Learned estimates of DFT results for real and hypothetical materials (not first-principles results)

ML-r2SCAN+rVV10 with HSE06 band edges predicts that monolayer WSSe (Se side down) on Fe(110) (remark: this method failed a lab check) has an n-type Schottky barrier of 0.94 eV. ML-r2SCAN+rVV10 with HSE06 band edges gives Ag(100)/Sb2Te3 monolayer (remark: this method failed a lab check) an n-type Schottky barrier of -0.30 eV. ML-r2SCAN+rVV10 with HSE06 band edges gives Cu3Au(111)/ZrNCl monolayer (remark: this method failed a lab check) an n-type Schottky barrier of 0.23 eV. ML-r2SCAN+rVV10 with HSE06 band edges predicts that monolayer BiOCl on Pt(111) (remark: this method failed a lab check) has an n-type Schottky barrier of 0.49 eV.